{"formula": "Eu2Ni12P7(11-1) surface", "sg": "C2, No. 5", "xc": "ML-RPBE", "OH adsorption energy (RPBE) [eV]": -0.69}
{"formula": "BaMg2Ge(101) surface", "sg": "P4/nmm, No. 129", "xc": "ML-DFT (r2SCAN)", "WF [eV]": 2.36}